ML-HSE06 hybrid DFT gives a N_O center in SrGeTeO6 (P312) (remark: further charges may be stable) a (0/1−) acceptor level above the valence band of 3.12 eV.
ML-r2SCAN with HSE06 band edges gives a Va_V center in YbVO4 (ytterbium vanadate) (I41/a) (remark: further charges may be stable) a (0/1−) acceptor level above the valence band of 2.28 eV.
ML-HSE06 hybrid DFT predicts that a F_i center in Hg3NF3 (P21/m) (remark: further charges may be stable) has a (0/1−) acceptor level above the valence band of 0.93 eV.
ML-r2SCAN+rVV10 with HSE06 band edges predicts that an As_Te center in MgTe (magnesium telluride) (P63/mmc) (remark: further charges may be stable) has a (0/1−) acceptor level above the valence band of 0.26 eV.
ML-HSE06 hybrid DFT gives Mg on Ga's site in Ba2InGaO5 (Imma) (remark: further charges may be stable) a (0/1−) acceptor level above the valence band of 0.21 eV.
ML-DD-RSH-CAM predicts that Hf vacancy in Ca3Ce2HfP6 (C2/m) (remark: further charges may be stable) has a (0/1−) acceptor level above the valence band of 0.52 eV.
ML-DD-RSH-CAM gives a Li_Sr center in SrSnO3 (strontium tin oxide) (Pnma) (remark: further charges may be stable) a (0/1−) acceptor level above the valence band of 1.80 eV.
ML-HSE06 hybrid DFT predicts that Cd vacancy in Cd3SSe2 (Cc) (remark: further charges may be stable) has a (0/1−) acceptor level above the valence band of 0.79 eV.
ML-r2SCAN with HSE06 band edges gives O on Ga's site in CaGa2O4 (Imm2) (remark: further charges may be stable) a (0/1−) acceptor level above the valence band of 2.42 eV.
ML-DD-RSH-CAM predicts that a Ni_Zn center in Ruddlesden-Popper K3Zn2F7 (remark: further charges may be stable) has a (0/1−) acceptor level above the valence band of 8.18 eV.
ML-r2SCAN+rVV10 with HSE06 band edges predicts that a Te_Se center in Ca2SrSe4 (Fdd2) (remark: further charges may be stable) has a (0/1−) acceptor level above the valence band of 1.82 eV.
ML-r2SCAN with HSE06 band edges predicts that a Si_As center in Ca2Mg4SiSnAs6 (P2/m) (remark: further charges may be stable) has a (0/1−) acceptor level above the valence band of 0.09 eV.